formula & symmetry & theory & modulus of rigidity [GPa] \\
\hline
W2ZnAl3 & P-3m1 & ML-r²SCAN & 91 \\